Estimates for ideal, clean interfaces

compound; functional; remark; ideal work of separation [J/m2]
Cmmm Ta5B6(010) on Fm-3m RbI(100); ML-predicted r²SCAN+rVV10; this method failed a lab check: work of separation; 0.41
face-centered cubic Ag (100) covered by cubic Co₂MnGa (100); ML-predicted r²SCAN+rVV10; -; 3.24
hexagonal Tm (10-10) covered by cubic LaH₂ (111); ML-predicted r²SCAN+rVV10; -; 1.67
cubic Cs₂TeBr₆ (111) covered by cubic CdF₂ (111); ML-predicted r²SCAN+rVV10; -; 0.35
tetragonal PbClF (001) covered by cubic AcH₂ (110); ML-predicted r²SCAN+rVV10; this method failed a lab check: work of separation; 0.69
F-43m GaP(111)B on P-3m1 SnSe2(0001); ML-predicted r²SCAN+rVV10; -; 0.46
orthorhombic Pd₂B (010) covered by fcc Pd (110); ML-predicted r²SCAN+rVV10; -; 3.63
α-Pt₂Si (100) covered by NaTl-type LiGa (100); ML-predicted r²SCAN+rVV10; -; 2.56
P21/c Pd7Se2(001) on P4/nmm WO3(001); ML-predicted r²SCAN+rVV10; this method failed a lab check: work of separation; 0.81
Be (0001) on LiCl (110); ML-predicted r²SCAN+rVV10; this method failed a lab check: a work of adhesion's change between two substrates; 0.31
Na(110) on TaN(11−20) (ε-TaN structure); ML-predicted r²SCAN+rVV10; this method has passed no lab check, and failed one on pairs that react; 1.3
cubic CdF₂ (111) covered by cubic LaSn₃ (110); ML-predicted r²SCAN+rVV10; this method failed a lab check: work of separation; 1.25